Estimates for ideal, clean interfaces

Mo₂B (101) [I4/mcm]/YGa₂ (112̄0) [P6/mmm] junction
functional: ML-r2SCAN+rVV10
work of interfacial separation: 3.21 J/m²

Mg₂PN₃ (100) [Cmc2₁]/Y₃GaO₆ (110) [Cmc2₁] junction
functional: ML-r2SCAN+rVV10
work of interfacial separation: 1.44 J/m²

Pt₂B (0001) [P6₃/mmc]/Y₅Si₃ (0001) [P6₃/mcm] junction
functional: ML-r2SCAN+rVV10
work of interfacial separation: 3.04 J/m²

FePt (101) [P4/mmm]/Ge (111) [Fd3̄m] junction
functional: ML-r2SCAN+rVV10
remark: this method failed a lab check: work of separation
work of interfacial separation: 2.17 J/m²

Pm-3m LaPb3(110) on R-3m KPrO2(10-14)
functional: ML-r2SCAN+rVV10
remark: this method failed a lab check: work of separation
work of interfacial separation: 0.63 J/m²

film of Pd (001) on C-terminated Ti₃AlC (111) (antiperovskite structure)
functional: ML-r2SCAN+rVV10
remark: this method has passed no lab check, and failed one on pairs that react
work of separation (WoS): 4.54 J/m²

film of Au (111) on ZnGa₂O₄ (001) (spinel structure)
functional: ML-r2SCAN+rVV10
remark: this method failed a lab check: a work of adhesion's change between two substrates
work of separation (WoS): 1.03 J/m²

C (0001) [P6₃/mmc]/Cu₃Al (001) [Pmmn] junction
functional: ML-r2SCAN+rVV10
work of interfacial separation: 0.42 J/m²

Co₂AlSi₂ (0001) [P3̄m1]/Zr (101̄1) [P6₃/mmc] junction
functional: ML-r2SCAN+rVV10
work of interfacial separation: 4.3 J/m²

RbDyO₂ (0001) [R3̄m]/SrCaSn (100) [Pnma] junction
functional: ML-r2SCAN+rVV10
work of interfacial separation: 0.67 J/m²

NbSi₂ (101̄0) [P6₂22]/PdGa (100) [P2₁3] junction
functional: ML-r2SCAN+rVV10
work of interfacial separation: 2.86 J/m²

R-3m RbLaS2(0001) on C2/m Ga4GeO8(001)
functional: ML-r2SCAN+rVV10
work of interfacial separation: 0.37 J/m²